platinum (100) contact to 1L germanium monosulfide | ML-r²SCAN+rVV10 | unrelaxed interfacial cleavage energy 3.13 J/m2
titanium ditelluride contact to 1L gallium telluride | ML-r²SCAN+rVV10 | unrelaxed interfacial cleavage energy 0.24 J/m2
molybdenum (100) contact to 1L molybdenum ditelluride | ML-r²SCAN+rVV10 | unrelaxed interfacial cleavage energy 2.05 J/m2
tantalum nitride (110) contact to 1L lead iodide | ML-r²SCAN+rVV10 | unrelaxed interfacial cleavage energy 2.37 J/m2
iron (100) contact to 1L WSSe (S side down) | ML-r²SCAN+rVV10 | unrelaxed interfacial cleavage energy 1.27 J/m2
titanium carbide (100) contact to 1L molybdenum disulfide | ML-r²SCAN+rVV10 | unrelaxed interfacial cleavage energy 0.47 J/m2
monolayer WSSe (S side down) on In(001) | ML-r²SCAN+rVV10 | unrelaxed interfacial cleavage energy 0.39 J/m2
antimony (01-12) contact to 1L molybdenum ditelluride | ML-r²SCAN+rVV10 | unrelaxed interfacial cleavage energy 0.37 J/m2
monolayer WSSe (S side down) on Tl(0001) | ML-r²SCAN+rVV10 | unrelaxed interfacial cleavage energy 0.45 J/m2
monolayer SnSe on Y(0001) | ML-r²SCAN+rVV10 | unrelaxed interfacial cleavage energy 3.91 J/m2
nickel disilicide (110) contact to 1L tin diselenide | ML-r²SCAN+rVV10 | unrelaxed interfacial cleavage energy 0.51 J/m2
monolayer ZrS2 on Mg(0001) | ML-r²SCAN+rVV10 | unrelaxed interfacial cleavage energy 1.10 J/m2